Learned estimates of DFT results for possibly hypothetical materials:

compound  space group  case  theory  remark  result
Au3In2Si2  C2/m  -  ML-r²SCAN  -  universal anisotropy index 2.4
CsNiCoF6  Imma  -  ML-r²SCAN+U  -  magnetisation 0.01 T
MnGeO3  P21/m  oxygen vacancy (V_O)  ML-HSE  further charges may be stable  transition level below conduction band (0/-1) 0.3 eV
Ba2Pd3PtSn4  P-4m2  -  ML-r²SCAN  -  interband ε2 (5 eV) 6.5
Co3Cu3Al2  Pmmm  -  ML-r²SCAN  -  permittivity at 633 nm (ε1) -4
BaMnSi3  I4mm  -  ML-r²SCAN  -  vibrational free energy (50 K) 36 meV/atom
AgIn3As2Te2  P-4m2  interstitial aluminum (Al_i)  ML-r²SCAN+rVV10, against HSE06's band edges  -  defect's deepest level, from the nearer band edge 0.13 eV
TiWFe4Al2  R3m  -  ML-r²SCAN  -  interband ε2 (1.25 eV) 30